formula & space group & system & method & remark & result \\
\hline
Ta2O5 & P2/c & - & ML-GW (G0W0 from r2SCAN) & - & estimated VBM–CBM gap 4.9 eV \\
LaRu2/ZnTe(001) interface & - & - & ML-r2SCAN with HSE06 band edges & this method failed a lab check & Ec − EF at the interface 0.6 eV \\
CdGaAsS & R3m & - & ML-r2SCAN & without LO-TO splitting & maximum zone-center phonon frequency (no LO-TO splitting) 309 1/cm \\
monoclinic Ga2 La3 Mg1 O8 & C2/m & (11-1) facet & ML-r2SCAN & - & specific surface energy 0.9 J m⁻² \\
tetragonal Al3 Co2 Hf2 & P4mm & - & ML-r2SCAN & - & estimated VBM–CBM gap 0.0 eV \\
monoclinic Ag2 O3 Se1 & P2_1/c & - & ML-r2SCAN & - & ε_elec from r2SCAN 4.6 \\
In0.25Al0.75Sb/MgTe on CdTe(110) & - & - & ML-HSE06 + spin-orbit coupling & this method failed a lab check & valence band offset of the first layer with respect to the second layer 1.4 eV \\
cubic Cl6 In1 K2 Na1 & Fm-3m & - & ML-r2SCAN+rVV10 & without LO-TO splitting & maximum zone-center phonon frequency (no LO-TO splitting) 318 1/cm \\
triclinic Ba2 Mn2 O7 & P-1 & - & ML-r2SCAN+U and HSE06 & - & total (electronic + ionic) dielectric constant 12 \\
orthorhombic B2 Ir2 Mn1 Y1 & Cmmm & - & ML-r2SCAN & - & shear modulus μ 127 GPa \\
rhombohedral F3 Lu1 & R-3c & - & ML-r2SCAN & without LO-TO splitting & maximum zone-center phonon frequency (no LO-TO splitting) 555 1/cm \\
hexagonal N1 Re3 W1 & P-62m & - & ML-r2SCAN & - & electrical resistivity at 300 K 21 μΩ-cm \\
CaAg2Te2 & P-3m1 & (01-14) surface & ML-r2SCAN & - & E_vac − E_VBM 4.8 eV \\
amorphous In56W36Zr8 oxide & - & - & ML-r2SCAN+rVV10 & a learned potential made the glass & Young's modulus (Y) 75 GPa \\
rhombohedral Fe4 Ge2 Mg2 Ni1 S4 & R-3 & (0001) facet & ML-r2SCAN & - & vacuum work function 4.6 eV \\
amorphous SiO2/HfO2 with an oxide layer of 50% Pa and 50% Ra, at 3.6×10¹⁴ cations/cm² & - & - & ML-r2SCAN & a learned potential made the glass; this method failed a lab check; the HfO2 is largely crystalline & Vt shift -0.61 V \\
monoclinic Ir3 Os24 Sc5 V2 W5 & C2/m & - & ML-r2SCAN & - & bulk elastic modulus 314 GPa \\
Au2Ta9Be36C28 & P4/mmm & - & ML-r2SCAN & - & shear modulus μ 202 GPa \\
melt-quenched amorphous Al0.28Ti0.27Si0.26Y0.19O1.177N0.392 & - & - & ML-r2SCAN with HSE06's shift & a learned potential made the glass; this method failed a lab check & estimated band gap energy by the Tauc method 3.8 eV \\
TaMo on top of a-HfO2 & - & - & ML-r2SCAN & a learned potential made the glass; this method failed a lab check & effective work function 3.8 eV \\
monoclinic Ba1 Mg4 O5 & C2/m & (110) facet & ML-r2SCAN+rVV10 & - & E_vac − E_VBM 4.0 eV \\
rhombohedral Cu2 Fe1 Ga2 O6 Rb1 & R-3m & - & ML-r2SCAN+U & - & shear modulus μ 58 GPa \\
melt-quenched amorphous Sb41Ge10Se35Te14 & - & - & ML-r2SCAN+rVV10 & a learned potential made the glass & Young's modulus (Y) 22 GPa \\
amorphous Ga61Ti39 oxide & - & - & ML-r2SCAN+rVV10 & a learned potential made the glass & formation energy per atom (E_form) -2.6 eV/atom \\
1L GaS/Co(10-10) & - & - & ML-r2SCAN+rVV10 & - & Wad (unrelaxed) 0.9 J m⁻² \\
YB12/GaAs(100) interface & - & - & ML-r2SCAN & - & γ_int 1.6 J m⁻² \\
melt-quenched amorphous Ge4Se58Te38 & - & - & ML-r2SCAN with HSE06's shift & a learned potential made the glass; this method failed a lab check & estimated band gap energy by the Tauc method 0.8 eV \\
NiCu2GeP4 & P21/c & - & ML-r2SCAN+rVV10 & - & plasma frequency ωp 3.4 eV \\
melt-quenched amorphous Ge24Se37S39 & - & - & ML-r2SCAN with HSE06's shift & a learned potential made the glass; this method failed a lab check & estimated band gap energy by the Tauc method 2.0 eV \\
Cr(110) on a SrO(001) substrate & - & - & ML-r2SCAN+rVV10 with HSE06 band edges & - & Ec − EF at the interface 1.6 eV \\
cubic BaF2(110) on rhombohedral LiPb(01-12) & - & - & ML-r2SCAN+rVV10 & this method failed a lab check & ideal work of separation 0.7 J m⁻² \\
1L BiOBr/RhTe2 & - & - & ML-r2SCAN+rVV10 with HSE06 band edges & this method failed a lab check & Ec − EF at the interface 0.2 eV \\